Machine-learning estimates for possibly hypothetical materials:

Compound & Symmetry & Method & Absorption of a small sphere in water (700 to 1350 nm) [μm²/μm³] \\
\hline
HgRhBi2 & R-3 & ML-r²SCAN+rVV10 & 4.04 \\
AuLa2Zn4 & I4/mmm & ML-r²SCAN & 4.77 \\
Ag2CrV3S8 & R3m & ML-r²SCAN+rVV10 & 4.95 \\
W2CB2 & P4/mbm & ML-r²SCAN & 4.07 \\